Surrogate-model predictions

{"formula": "SiC", "sg": "F-43m", "case": "vacancy-mediated N_Si (V_Si partner) with charge +2, 3C", "xc": "estimated r2SCAN", "kinetic barrier to long-range diffusion [eV]": 6.42}
{"formula": "monoclinic HfO2", "case": "nearest-neighbour configuration of the Sr-on-Hf substitution and B substituting for Hf", "xc": "estimated HSE06", "binding energy associated with B_Hf(0) + Sr_Hf(0) → B_Hf–Sr_Hf(0) [eV]": 2}